Estimated by a model fitted to DFT

hexagonal SrAgP(0001)/rhombohedral Bi2Te2S(0001) interface | ML-predicted r²SCAN+rVV10 | work of separation W_sep 0.9 J/m^2
CuZn(110) on Sr-ended SrSnO3(010) (orthorhombic perovskite structure) | ML-predicted r²SCAN+rVV10 (remark: this method failed a lab check: a work of adhesion's change between two substrates) | work of separation W_sep 0.8 J/m^2
P213 RhSi(110) on I4/mmm WSi2(001) | ML-predicted r²SCAN+rVV10 | work of separation W_sep 3.01 J/m^2
Ce(111)/Mo-terminated Mo2B(001) | ML-predicted r²SCAN+rVV10 (remark: this method has passed no lab check, and failed one on pairs that react) | work of separation W_sep 3.69 J/m^2
Cr(110)/polar orthorhombic hafnia-structured HfO2(100) | ML-predicted r²SCAN+rVV10 (remark: this method failed a lab check: a work of adhesion's change between two substrates) | work of separation W_sep 2.21 J/m^2
cubic TmMg(110)/cubic MgPd(110) interface | ML-predicted r²SCAN+rVV10 | work of separation W_sep 2.46 J/m^2
P63/mmc Pt2Si3(10-10) on Pm-3m ZrIr3(100) | ML-predicted r²SCAN+rVV10 | work of separation W_sep 4.67 J/m^2
W(111) [Im-3m]/orthorhombic NiGe(101) interface | ML-predicted r²SCAN+rVV10 | work of separation W_sep 3.98 J/m^2
tetragonal Mo2B(211)/cubic Ag(100) interface | ML-predicted r²SCAN+rVV10 | work of separation W_sep 2.59 J/m^2
cubic Au(111)/orthorhombic Ga(100) interface | ML-predicted r²SCAN+rVV10 | work of separation W_sep 1.92 J/m^2
hexagonal Pt2Si3(0001)/hexagonal InGaO3(10-10) interface | ML-predicted r²SCAN+rVV10 (remark: this method failed a lab check: work of separation) | work of separation W_sep 1.65 J/m^2
Na(110) on YAlO3(100) (orthorhombic perovskite structure) | ML-predicted r²SCAN+rVV10 (remark: this method failed a lab check: a work of adhesion's change between two substrates) | work of separation W_sep 0.71 J/m^2
rhombohedral Ni3S2(10-11)/cubic YSb(100) interface | ML-predicted r²SCAN+rVV10 | work of separation W_sep 1.08 J/m^2
tetragonal XeIF7(001)/cubic Rb2PbCl6(100) interface | ML-predicted r²SCAN+rVV10 | work of separation W_sep 0.17 J/m^2
Pm-3m HfIr3(111) on R-3c AlF3(0001) | ML-predicted r²SCAN+rVV10 (remark: this method failed a lab check: work of separation) | work of separation W_sep 1.34 J/m^2
Fd-3m YIr2(110) on Pnma BaCu2Se2(001) | ML-predicted r²SCAN+rVV10 (remark: this method failed a lab check: work of separation) | work of separation W_sep 2.78 J/m^2
Fm-3m Tl2PtCl6(111) on Cccm SrGa2Te4(110) | ML-predicted r²SCAN+rVV10 | work of separation W_sep 0.41 J/m^2
rhombohedral Sb2TeSe2(0001)/cubic ThO2(111) interface | ML-predicted r²SCAN+rVV10 | work of separation W_sep 0.43 J/m^2
cubic CoSi2(111)/monoclinic Nb2O5(100) interface | ML-predicted r²SCAN+rVV10 (remark: this method failed a lab check: work of separation) | work of separation W_sep 1.01 J/m^2
cubic Mo(110)/orthorhombic OsAs2(010) interface | ML-predicted r²SCAN+rVV10 (remark: this method failed a lab check: work of separation) | work of separation W_sep 3.51 J/m^2
Fm-3m Co2FeAl(111) on P-6m2 WC(10-10) | ML-predicted r²SCAN+rVV10 | work of separation W_sep 4.6 J/m^2
rhombohedral Bi(0001)/tetragonal La2BiO2(101) interface | ML-predicted r²SCAN+rVV10 | work of separation W_sep 0.59 J/m^2
trigonal HfTe2(0001)/cubic Cu(100) interface | ML-predicted r²SCAN+rVV10 | work of separation W_sep 1.07 J/m^2
rhombohedral PtCoO2(0001)/TaN(10-10) [P-62m] interface | ML-predicted r²SCAN+rVV10 | work of separation W_sep 5.87 J/m^2